Output of a DFT surrogate for materials that may not exist.

With ML-r²SCAN+rVV10 with HSE06 band edges, we obtain for Au(001)/SnO(001) an n-type Schottky barrier height of -0.26 eV.

With ML-r²SCAN+rVV10 with HSE06 band edges, we obtain for Li(110)/NaTaO3(120) an n-type Schottky barrier height of -0.29 eV.

Calculations on TiN(001)/baddeleyite-structured HfO2(001) with ML-r²SCAN+rVV10 with HSE06 band edges yield an n-type Schottky barrier height of 1.23 eV.

With ML-r²SCAN+rVV10 with HSE06 band edges, we obtain for In(101)/MgAl2O4(001) an n-type Schottky barrier height of 2.96 eV.